Rough figures, taken from calculations and perturbed at random.

In approximate HSE06 + SOC, the Ev(first layer) - Ev(second layer) associated with Si0.03125Ge0.96875/ZnS0.375Se0.625 on Ge(110) is 1.61 eV.
For the interface segregation energy with respect to a bulk-like site in AlAs for zinc sitting on aluminum or gallium sites where the AlAs layer meets the underlying GaAs(001) (sheet concentration of 1.56×10¹⁴ atoms/cm²), the approximate r²SCAN value is about -0.2 eV.
In the case of the B(C)-O(i) associate in 4H-SiC, the transition level ε(1+/1−) measured from the VBM from approximate HSE06 is about 1.41 eV.
For the F(O)-Hf(Al) associate in α-Al2O3 (R-3c), the approximate HSE06 transition level ε(2+/1+) measured from the VBM is 6.25 eV.
In approximate r²SCAN+rVV10, the work of separation associated with Cmcm HfSi2(001) on P21/c MoO2(10-1) is about 1.77 J/m2.
Here the Ev(film) - Ev(substrate) for a cubic boron nitride (110)/orthorhombic phosphorus pentoxide (100) junction is given by approximate r²SCAN+rVV10 with HSE06 band edges as 4.6 eV.
Approximate HSE06 interface segregation energy with respect to a bulk-like site in GaN for Bi in place of N at the interface of AlN on GaN(0001) (2.85×10¹⁴ per cm²): 0.06 eV.
For interstitial F at the Ge/Si(110) interface (sheet concentration of 0.8×10¹⁴ atoms/cm²), approximate r²SCAN gives the E_seg (from bulk Si) as 0.0 eV.
The approximate r²SCAN minimum energy found with respect to the nearest pair for charge -2 and defect–defect distance 4.74 Å for the N(O)-N(O) associate in rhombohedral AlLaO3 is about -0.14 eV.
Density functional theory with approximate r²SCAN puts the E_seg (from bulk Si) for substitutional B on Ge or Si sites at the Si0.5Ge0.5/Si(001) interface (sheet concentration of 0.84×10¹⁴ atoms/cm²) (remark: the alloy is an ordered stand-in) at -0.18 eV.
